A fitted model's guesses for possibly hypothetical materials (not simulated directly).

[ML-r2SCAN+rVV10 with HSE06 band edges] CdF2 (111) deposited on InVO4 (010): conduction-band offset (CdF2 minus InVO4) = -0.38 eV